Yes — the room-temperature ML-estimated band gap energy of CaSnO<sub>0.78</sub>Se<sub>2.22</sub> is 1.64 eV.